Estimates for ideal, clean interfaces

{"formula": "P-421m BaSe3(101) on Pnma BiF3(100)", "xc": "ML-predicted r²SCAN+rVV10", "ideal work of separation [J m-2]": 0.72}
{"formula": "tungsten diphosphide (111)/VNi3 (112) stack", "xc": "ML-predicted r²SCAN+rVV10", "ideal work of separation [J m-2]": 3.75}
{"formula": "lanthanum fluoride selenide (0001)/gallium antimonide (111)A stack", "xc": "ML-predicted r²SCAN+rVV10", "ideal work of separation [J m-2]": 0.85}
{"formula": "zirconium disilicide (001)/calcium titanate (001) stack", "xc": "ML-predicted r²SCAN+rVV10", "remark": "this method failed a lab check: work of separation", "ideal work of separation [J m-2]": 1.29}
{"formula": "AgMg (110)/vanadium pentoxide (001) stack", "xc": "ML-predicted r²SCAN+rVV10", "remark": "this method failed a lab check: a work of adhesion's change between two substrates", "ideal work of separation [J m-2]": 2.02}
{"formula": "Gd3BiO3 (20-1)/germanium difluoride (100) stack", "xc": "ML-predicted r²SCAN+rVV10", "ideal work of separation [J m-2]": 1.48}
{"formula": "ruthenium aluminide (110)/ditantalum silicide (112) stack", "xc": "ML-predicted r²SCAN+rVV10", "remark": "this method has passed no lab check, and failed one on pairs that react", "ideal work of separation [J m-2]": 4.23}
{"formula": "NdPt2 (111)/dimolybdenum carbide (010) stack", "xc": "ML-predicted r²SCAN+rVV10", "ideal work of separation [J m-2]": 3.88}
{"formula": "trivanadium silicide (100)/barium stannate (100) stack", "xc": "ML-predicted r²SCAN+rVV10", "remark": "this method failed a lab check: work of separation", "ideal work of separation [J m-2]": 2.82}
{"formula": "P6/mmm TiB2(10-11) on Fm-3m MgO(100)", "xc": "ML-predicted r²SCAN+rVV10", "remark": "this method failed a lab check: work of separation", "ideal work of separation [J m-2]": 0.84}
{"formula": "Pt5Se4 (001)/LiPd (10-10) stack", "xc": "ML-predicted r²SCAN+rVV10", "ideal work of separation [J m-2]": 2.08}
{"formula": "silver (110)/magnesium fluoride (100) stack", "xc": "ML-predicted r²SCAN+rVV10", "remark": "this method failed a lab check: work of separation", "ideal work of separation [J m-2]": 0.35}
{"formula": "HgIn (10-14)/copper (110) stack", "xc": "ML-predicted r²SCAN+rVV10", "ideal work of separation [J m-2]": 2.17}
{"formula": "triclinic HZO (001) [baddeleyite (001)]/GeAsSe (001) stack", "xc": "ML-predicted r²SCAN+rVV10", "ideal work of separation [J m-2]": 0.49}
{"formula": "SrTl (110)/indium phosphide (110) stack", "xc": "ML-predicted r²SCAN+rVV10", "remark": "this method failed a lab check: work of separation", "ideal work of separation [J m-2]": 1.5}
{"formula": "zirconium nitride (100)/LaMg (110) stack", "xc": "ML-predicted r²SCAN+rVV10", "ideal work of separation [J m-2]": 1.91}